Machine-learning estimates, not calculations

[ML-estimated HSE06] alpha-Al2O3 (R-3c), C on Al's site next to W on Al's site (remark: shallow levels aren't counted): (2+/+) level relative to the valence band maximum = 3.89 eV
[ML-estimated HSE06] 2H-AlN, As_N-Sn_Al (remark: shallow levels aren't counted): (4+/3+) level relative to the valence band maximum = 0.04 eV
[ML-estimated HSE06] monoclinic HfO2 (P2_1/c, No. 14), F_O-La_Hf (remark: shallow levels aren't counted): (2+/+) level relative to the valence band maximum = 0.2 eV
[ML-estimated HSE06] 4H-SiC, As_Si-Lu_C (remark: shallow levels aren't counted): (+/0) level relative to the valence band maximum = 1.62 eV
[ML-predicted HSE06] cubic BN, La_B-Cr_i (remark: shallow levels aren't counted): (0/-) level relative to the valence band maximum = 5.22 eV
[surrogate HSE06] anatase (TiO2), As_O-F_O (remark: shallow levels aren't counted): (4+/3+) level relative to the valence band maximum = 2.29 eV